According to ML-r2SCAN with HSE06 band edges, a LaPd3/InP(110) Schottky junction (remark: this method failed a lab check) has a Schottky barrier height for holes of 1.02 eV.